Estimates for ideal, clean interfaces

Within ML-r2SCAN+rVV10, a Pt (001)/IrO₂ (101) stack (remark: this method has passed no lab check, and failed one on pairs that react) is found to have a work of separation (WoS) of 2.58 J/m².